| Crystal | Space group | Method | Result |
|---|---|---|---|
| TiSnGeS8 | P-4n2 | ML-r2SCAN+rVV10 | m_n* parallel to the (001) plane 1.0 m0 |
| Au6Ca2V | C2/m, monoclinic | ML-r2SCAN | universal anisotropy factor A_U 1.3 |
| O24H16Br4Cu2FeGa8 | P-1, triclinic | ML-r2SCAN+rVV10 | transverse wave speed c_T 2.5 km s⁻¹ |
| MoW3V2O17 | P-1, triclinic | ML-r2SCAN | conduction-band density-of-states effective mass 2.4 m0 |
| VBi3O6 | R-3, rhombohedral | ML-r2SCAN+U | specific heat at constant volume at 298 K 0.27 J/g·K |
| CuRu5Sc6 | Immm, orthorhombic | ML-r2SCAN | ρ 7.1 g/cm³ |
| SnTiMnO6 | P3, trigonal | ML-r2SCAN+U | magnon bandwidth 6 meV |
| CsMoAsWO8 | P2/m | ML-r2SCAN | r2SCAN E_g w/o SOC 3.0 eV |